Estimates, from a fitted model

Table. ML-estimated a-axis lattice constant [Å].
Cu3C9S22 (#147), 8.08
lanthanum chloride LaCl2 (#194), 4.336
molybdenum palladium oxide Mo3Pd2O (#213), 6.86
intermetallic Tb4IrPd (#216), 10.95
samarium nickel hydride SmNi2H2 (#191), 3.960
rubidium cesium aluminum fluoride Rb2CsAlF6 (#225), 9.05
barium potassium iron fluoride BaKFe2F7 (#227), 7.59
manganese palladium carbide Mn3PdC (#221), 3.884
intermetallic Tc0.62Os0.38 (#194), 2.948
intermetallic Yb0.75Pr0.25Pb (#123), 3.997
lithium chromium iron fluoride LiCrFeF6 (#163), 5.171
GeRhI2 (R-3m), 6.74
PbC2Se4 (#220), 11.21
K2TiCl5.9Br0.1 (Fm-3m), 10.10
titanium vanadium oxide Ti0.9V1.1O3 (#167), 4.953
NdLa2ClO4 (#123), 3.916
holmium antimonide HoSb2 (#129), 4.423
GaTiRu2 (Fm-3m), 6.298
Zn0.2Co0.8Cu2GeS4 (#121), 5.416
potassium iron iodide KFeI4 (#161), 9.50
yttrium copper oxide YCu2O4 (#166), 5.505
strontium manganese vanadium oxide Sr2Mn3V2O2 (#139), 4.069
intermetallic DyCoNi (#227), 6.86
TmIrSi (P-62m), 7.06